Machine-learning estimates.

Crystal, Symmetry, Case, Theory, Remark, Result
Cd7Cu9Pd3, P-3m1, -, ML-DFT (r2SCAN), -, estimated band gap Eg 0.00 eV
ordered SrHf₀.₅Ti₀.₅Ge₂O₇, P1̄, -, ML-DFT (r2SCAN), -, ε∞ 3.56
orthorhombic Ca₂Ge(100) with a SiO₂(101) [P4₁2₁2] overlayer, -, -, ML-r2SCAN+rVV10, this method failed a lab check, ideal work of separation (W_sep) 2.46 J m⁻²
Y₂S₃ (yttrium sulfide), Fddd, "sulfur vacancy hopping, ion charge: -2, path: the easiest", ML-HSE06 on a learned potential's paths, -, diffusion energy barrier 1.59 eV
GdZn3, Pnma, -, ML-DFT (r2SCAN), -, bulk modulus B 76 GPa
monoclinic InTaO₄(110) with a cubic CdTe(110) overlayer, -, -, ML-r2SCAN+rVV10, this method failed a lab check, ideal work of separation (W_sep) 0.47 J m⁻²
interface of β-La₀.₇₅Ga₁.₂₅O₃ with β-Al₁.₂₅Ga₀.₇₅O₃ grown on β-AlIn₀.₂₅Ga₀.₇₅O₃(010), -, -, an ML model of a dielectric-dependent hybrid+SOC, this method failed a lab check, barrier height for holes going from the first layer to the second layer 0.16 eV
Y₄Sc₂O₉ (yttrium scandium oxide), P2₁/c, yttrium interstitial, ML-r2SCAN with HSE06 band edges, further charges may be stable, (0/−) charge transition level above the VBM 5.20 eV
OPdIn₂(3 3 1) surface, Fm3̄m, -, ML-DFT (r2SCAN), -, surface energy 0.57 J m⁻²
KAlSi₅ (potassium aluminum silicide), Cmc2₁, (1 1 0) face, ML-DFT (r2SCAN), -, valence band maximum below the vacuum level 3.44 eV
ZrFe₅Si₃ (zirconium iron silicide), P4/mmm, -, ML-PBEsol+SOC, -, room-temperature resistivity 72 μΩ-cm
interface of LaSc₀.₅In₀.₅O₃ with CaHf₀.₇₅Ge₀.₂₅O₃ grown on CaHfO₃(001), -, -, an ML model of a dielectric-dependent hybrid+SOC, this method failed a lab check, barrier height for holes going from the first layer to the second layer 0.50 eV
BaSnCoF6, C2, -, ML-r2SCAN+U, -, estimated band gap Eg 3.81 eV
NbO on diamond(110), -, -, ML-r2SCAN with HSE06 band edges, this method failed a lab check, n-type Schottky barrier 4.22 eV
AuScS₂ (gold scandium sulfide), R3m, -, ML-r2SCAN+rVV10, -, ΔHf -1.29 eV atom⁻¹
Ba₂Au₆SeP, R3̄m, -, ML-DFT (r2SCAN), -, estimated band gap Eg 0.00 eV